Estimates for ideal, clean interfaces

Formula  Method  Remark  Separation work [J/m^2]
Tl(0001) on GeO2(110) (rutile structure)  surrogate r2SCAN+rVV10  this method failed a lab check: a work of adhesion's change between two substrates  0.74